Estimates from a network trained on simulations

[ML-r2SCAN meta-GGA] tetragonal Sc4RuAg (space group P4/mmm), neutral Sc vacancy, μ_Sc at the Sc-rich limit: ΔE_f = 1.88 eV
[ML-r2SCAN meta-GGA] monoclinic CaMgSnO4 (space group P2_1/c), neutral Mg vacancy, μ_Mg at the Mg-rich limit: ΔE_f = 9.28 eV
[ML-r2SCAN meta-GGA] trigonal Mg3Be12In2N12 (space group P-31m), neutral N vacancy, μ_N at the N-rich limit: ΔE_f = 3.70 eV
[ML-r2SCAN+rVV10] tetragonal Ag2ZnSiTe4 (space group I-4), neutral Ag vacancy, μ_Ag at the Ag-rich limit: ΔE_f = 0.31 eV
[ML-r2SCAN meta-GGA] hexagonal Y2SiTe (space group P6/mmm), neutral Te vacancy, μ_Te at the Te-rich limit: ΔE_f = 4.09 eV
[ML-r2SCAN meta-GGA] trigonal AlSi7 (space group P31m), neutral Si vacancy, μ_Si at the Si-rich limit: ΔE_f = 2.59 eV
[ML-r2SCAN meta-GGA] monoclinic Ba2SrRhO6 (space group C2/m), neutral O vacancy, μ_O at the O-rich limit: ΔE_f = 1.75 eV
[ML-r2SCAN+U] monoclinic Sr3PdGa10O20 (space group C2/m), neutral O vacancy, μ_O at the O-rich limit: ΔE_f = 2.55 eV
[ML-r2SCAN+U] tetragonal FeAlB2As4O16 (space group I-4), neutral O vacancy, μ_O at the O-rich limit: ΔE_f = 2.65 eV
[ML-DFT (PBEsol)] tetragonal YIrGa5 (space group P4/mmm), neutral Ga vacancy, μ_Ga at the Ga-rich limit: ΔE_f = 1.14 eV
[ML-r2SCAN meta-GGA] tetragonal LiHfTiMn4Rh (space group I4/mmm), neutral Hf vacancy, μ_Hf at the Hf-rich limit: ΔE_f = 2.95 eV
[ML-r2SCAN meta-GGA] hexagonal V2SiC (space group P6_3/mmc), neutral Si vacancy, μ_Si at the Si-rich limit: ΔE_f = 1.27 eV
[ML-r2SCAN meta-GGA] monoclinic ordered Sr0.5Ca1.5Cu (space group C2/m), neutral Sr vacancy, μ_Sr at the Sr-rich limit: ΔE_f = 1.49 eV
[ML-r2SCAN meta-GGA] triclinic La4Mn2NiRh13W2 (space group P1), neutral Rh vacancy, μ_Rh at the Rh-rich limit: ΔE_f = 1.09 eV
[ML-r2SCAN+U] monoclinic NiHf(LaO3)2 (space group C2/c), neutral O vacancy, μ_O at the O-rich limit: ΔE_f = 6.10 eV
[ML-r2SCAN meta-GGA] tetragonal Pb2ZrS4 (space group I4/mmm), neutral Zr vacancy, μ_Zr at the Zr-rich limit: ΔE_f = 7.35 eV